Learned estimates of DFT results.

When HgLaBr4 in P-1, no. 2 is calculated with ML-r²SCAN+rVV10 shifted to the HSE06 gap, the estimated absorption onset energy minus bandgap is 0.162 eV.